Compound	Space group	Functional	Modulus of rigidity (G) [GPa]
RbCdBr2F	P21/m	ML-r2SCAN+rVV10	8.1